Machine-learning estimates, not calculations

BaAg₂(121)/TaNi₃(010) interface by ML-r2SCAN+rVV10 → work of separation 2.63 J/m²
Nb₃S₄(112̄0)/PtTe(0001) interface by ML-r2SCAN+rVV10 → work of separation 0.39 J/m²
Ce(001) on V-ended V2AlC(0001) (211 MAX structure) by ML-r2SCAN+rVV10 (remark: this method has passed no lab check, and failed one on pairs that react) → work of separation 3.28 J/m²
RbF(100)/MgSe(100) interface by ML-r2SCAN+rVV10 → work of separation 0.5 J/m²